Machine-learning estimates, not calculations

InSe(0001) [P63/mmc] with an orthorhombic Nb2C(011) overlayer; ML-estimated r²SCAN+rVV10 (remark: this method failed a lab check: work of separation); separation work: 1.36 J/m²
Fm-3m Au(110) on R-3m HgIn(01-12); ML-estimated r²SCAN+rVV10; separation work: 1.97 J/m²
hexagonal NiAs(10-10) with a tetragonal FePt(100) overlayer; ML-estimated r²SCAN+rVV10; separation work: 2.87 J/m²
orthorhombic V3B4(110) with a cubic PdAs2(100) overlayer; ML-estimated r²SCAN+rVV10; separation work: 2.59 J/m²
monoclinic Ni5Ge3(100) with a cubic Pt(110) overlayer; ML-estimated r²SCAN+rVV10; separation work: 4.12 J/m²
rhombohedral Sb(01-15) with an orthorhombic RuB2(100) overlayer; ML-estimated r²SCAN+rVV10; separation work: 1.55 J/m²
Fd-3m ScNi2(100) on P63/m Nb3S4(11-20); ML-estimated r²SCAN+rVV10; separation work: 1.95 J/m²
orthorhombic CaZrO3(100) with an orthorhombic Ru5Si3(110) overlayer; ML-estimated r²SCAN+rVV10 (remark: this method failed a lab check: work of separation); separation work: 1.94 J/m²